Q: What does ML-r2SCAN+rVV10 give for Hg₁₀H₁₀N₄OSe in #2?
A: The second-order elastic constant C13 is 20 GPa.

Q: What does ML-r2SCAN meta-GGA give for PrPtZn in #186?
A: The second-order elastic constant C13 is 72 GPa.

Q: What does ML-r2SCAN meta-GGA give for RhPdGeY in #99?
A: The second-order elastic constant C13 is 110 GPa.

Task: estimate the ML-r2SCAN meta-GGA result for Y5SbSe4 in Imma.
Answer: second-order elastic constant C13 61 GPa